# Output of a DFT surrogate for materials that may not exist

Formula	Space group	Functional	G-modulus [GPa]
lanthanum zinc germanide (LaZn2Ge2)	P4/nmm, no. 129	ML-DFT (r2SCAN)	34.5